{"compound": "melt-quenched amorphous Ge0.69Hf0.14Ti0.12Bi0.05O1.975", "method": "ML-r²SCAN+rVV10", "remark": "a learned potential made the glass", "density ρ [g cm⁻³]": 4.7}
{"compound": "trigonal HfMg2Te2", "space_group": "P-3m1", "method": "ML-r²SCAN+rVV10", "modulus of rigidity (G) [GPa]": 16}
{"compound": "orthorhombic Ga3ScN4", "space_group": "Cmc2_1", "system": "gallium diffusing interstitially, ion charge: 2, path: the easiest", "method": "ML-r²SCAN on a learned potential's paths", "activation barrier for hopping [eV]": 0.8}
{"compound": "largely disordered Y3Rh/a-Al2O3", "method": "ML-DFT-r2SCAN", "remark": "a learned potential made the glass; this method failed a lab check", "WF_eff [eV]": 3.3}
{"compound": "orthorhombic GaY3C3(010) surface", "space_group": "Pmma", "method": "ML-DFT-r2SCAN", "E_vac − EF [eV]": 3.1}
{"compound": "monolayer MoSSe (Se side down) on RhTe2", "method": "ML-r²SCAN+rVV10 with HSE06 band edges", "remark": "this method failed a lab check", "Schottky barrier height for electrons [eV]": 1.2}
{"compound": "hexagonal ZnAuBa", "space_group": "P-6m2", "method": "ML-DFT-r2SCAN", "plasma energy [eV]": 4.9}
{"compound": "tetragonal Sm2O2Te", "space_group": "I4/mmm", "method": "ML-DFT-r2SCAN", "remark": "without LO-TO splitting", "maximum zone-center phonon frequency (no LO-TO splitting) [cm^-1]": 493}